Calculated results with some random noise added

[approximate HSE06] HfO2 (space group Pca21), nearest-neighbour configuration of a single Y atom replacing Hf and a single O vacancy: transition level for 0/-1 relative to the VBM = 4.33 eV
[approximate HSE06] C (space group Fd-3m), complex of S occupying one C site and interstitial C at nearest-neighbour separation (remark: the host may rearrange around S_C–C_i(0); the host may rearrange around S_C–C_i(-1)): E(0/-1) − E_VBM = 4.92 eV